Estimated by a model fitted to DFT

baddeleyite (zirconium(IV) oxide), Al at the Zr position paired with In at the Zr position (Al_Zr–In_Zr) by estimated HSE06 → complex binding energy for (Al_Zr-In_Zr)⁻² formed from Al_Zr⁻¹ + In_Zr⁻¹ (energy released on pairing) 0.02 eV
4H-SiC (P63mc), B on C's site next to Cl on Si's site by surrogate HSE06 → complex binding energy for neutral defects (energy released on pairing) 3.44 eV
Cu2O (red copper oxide) (No. 224), W at the Cu position paired with an interstitial Ni atom (W_Cu–Ni_i) by ML-HSE06 → complex binding energy for (W_Cu-Ni_i)⁺¹ formed from W_Cu⁺¹ + Ni_i⁰ (energy released on pairing) 0.27 eV
h-BN (P63/mmc), Sr on B's site next to Sr on B's site by surrogate HSE06 → complex binding energy for (Sr_B-Sr_B)⁰ formed from Sr_B⁰ + Sr_B⁰ (energy released on pairing) 2.3 eV
InGaZnO4 (indium gallium zinc oxide) (No. 10), Ga antisite on the In site paired with a Ga vacancy (Ga_In–V_Ga), ordered alloy by ML-estimated HSE06 → complex binding energy for p-type limit, E_F = E_v (energy released on pairing) 0.74 eV
AlN (aluminium nitride), As at the N position paired with Sc at the Al position (As_N–Sc_Al) by ML-HSE06 → complex binding energy for (As_N-Sc_Al)⁺² formed from As_N⁺² + Sc_Al⁰ (energy released on pairing) 0.4 eV
corundum (aluminum(III) oxide), O vacancy paired with the Al self-interstitial (V_O–Al_i) by ML-estimated HSE06 → complex binding energy for E_F = E_v + E_g/2 (energy released on pairing) 1.95 eV
TiO2 (titanium(IV) oxide) (No. 136), Ta interstitial migration, rutile, charge state +3 by estimated r2SCAN → migration barrier 1.74 eV